ML-DD-r²SCANH with spin-orbit coupling gives Mg2VSbO6 in R3, #146 a predicted energy gap of 3.60 eV.
an ML model of a learned potential gives amorphous As31Te43S26 a ρ_mass of 4.63 g/cm³.
ML-r²SCAN+rVV10 predicts that C11H21VCl4N2 in I222, #23 has an electron band mass of 27.2 mₑ.
ML-r²SCAN+rVV10 with HSE06 band edges predicts that R-3c InBO3(10-11) on Fd-3m Ge(111), fit 2 has a valence band step from Ge to InBO3 of -3.73 eV.
ML-r²SCAN+rVV10 gives single-layer WS2 in contact with Bi(01-12) an ideal work of separation (unrelaxed) of 0.34 J/m^2.
ML-r²SCAN gives a (20-1) slab of Rh3Pt4Zn2 in C2/m, #12 an electron work function of 5.02 eV.
ML-r²SCAN predicts that La8Ag2Zn in C2/m, #12 has a formation energy per atom of -0.13 eV/atom.
ML-r²SCAN with hybrid band edges predicts that amorphous Nb0.9Ga0.1O2.4 on GaN (remark: a learned potential made the glass; this method failed a lab check) has an electron injection barrier of 0.83 eV.
ML-r²SCAN gives the (001) surface of Ni7Al in I4/mmm an electron work function of 4.57 eV.
ML-GGA-PBEsol gives the (401) surface of Ba11Cd8Bi14 in C2/m a surface energy of 0.49 J/m^2.
ML-r²SCAN gives a (010) slab of Ca12La2MgAg3 in C2/m, #12 an electron work function of 2.82 eV.
ML-r²SCAN+rVV10 predicts that C3H9Br3As2 in P2_1/c, #14 has a hole effective mass m_p* of 2.80 mₑ.
ML-r²SCAN gives a-Al2O3 covered by crystalline Cr3Hf, interfacial oxygen 2 nm⁻² (remark: a learned potential made the glass) a work of separation W_sep without relaxation of 3.32 J/m^2.
ML-r²SCAN predicts that a neutral V vacancy in Mg3V2O8 in Cmce (V-rich) has an E_f of 13.24 eV.
ML-HSE predicts that Y2MgZrO6 in P21/c (remark: without LO-TO splitting) has an ω_max(Γ) of 688 1/cm.
ML-r²SCAN with HSE06 band edges predicts that a substitutional Sr impurity at the La site in La3CuSiS7 in P6_3, #173 (growth conditions giving the lowest defect formation energy) (remark: further charges may be stable) has a formation energy with the Fermi level at midgap of -0.06 eV.
ML-HSE06+SOC predicts that Al0.6875Ga0.3125As0.4375P0.1875Sb0.375/In0.625Al0.3125Ga0.0625P on InAs(001) (remark: this method failed a lab check) has a conduction band step from Al0.6875Ga0.3125As0.4375P0.1875Sb0.375 to In0.625Al0.3125Ga0.0625P of -0.10 eV.
ML-r²SCAN predicts that Be3Si2O7 in R32, #155 has a modulus of elasticity in shear of 62 GPa.
ML-r²SCAN gives Cr2IrAl in Cmcm a predicted energy gap of 0.00 eV.
ML-r²SCAN gives Nb3VB8 in P6/mmm, #191 a predicted energy gap of 0.00 eV.
ML-r²SCAN+rVV10 predicts that a Fe(110) coating on C-terminated Ti3AlC(111) (remark: this method failed a lab check) has an ideal work of separation of 4.94 J/m^2.
ML-r²SCAN gives Ca2Zn4As6Pt3Au4 in P1, #1 a free-carrier plasma frequency of 2.47 eV.
ML-r²SCAN+U predicts that Ca4ZrSnO8 in P6_3, #173 has a modulus of elasticity in shear of 52 GPa.
ML-HSE gives Rb2NaAlO3 in Cmme, #67 a predicted energy gap of 4.67 eV.
ML-r²SCAN with HSE06 band edges predicts that a substitutional N impurity at the O site in CaH2P2O7 in C2/c, #15 (growth conditions giving the lowest defect formation energy) (remark: further charges may be stable) has a formation energy with the Fermi level at midgap of 2.36 eV.
ML-r²SCAN+rVV10 gives amorphous (Al2O3)0.658(ZrO2)0.246(La2O3)0.096 (remark: a learned potential made the glass) a formation energy per atom of -3.36 eV/atom.
ML-r²SCAN gives Sr5RhGa2 in Fmmm, #69 a free-carrier plasma frequency of 2.21 eV.
ML-HSE06+SOC gives a ZnSTe (Te content 37.5%)/MgSSe (Se content 18.75%) heterostructure, pseudomorphic on GaAs(001) (remark: this method failed a lab check) a conduction band step from ZnS0.625Te0.375 to MgS0.8125Se0.1875 of 0.33 eV.
an ML model of a dielectric-dependent hybrid+SOC gives a SrZr0.25Sn0.75O3/SrTi0.75Ge0.25O3 heterostructure, pseudomorphic on PbZr0.5Ge0.5O3(001) (remark: this method failed a lab check) a conduction band step from SrZr0.25Sn0.75O3 to SrTi0.75Ge0.25O3 of -1.13 eV.
ML-r²SCAN+U predicts that FeCr2O6 in P-1, #2 (remark: without LO-TO splitting) has an ω_max(Γ) of 859 1/cm.
ML-r²SCAN predicts that W3Mn5 in Pmm2, #25 has a modulus of elasticity in shear of 95 GPa.
ML-r²SCAN+rVV10 gives a (0001) slab of Tl3Si26 in P-3m1, #164 a surface energy of 0.29 J/m^2.